# Values estimated by a neural network for known or invented materials (not calculations)

CePt₄ZnIn (I-4m2) by ML-r²SCAN -> estimated band gap 0.0 eV
V₃Mn₄Ga (Im-3m) by ML-r²SCAN -> ΔEf -0.2 eV/atom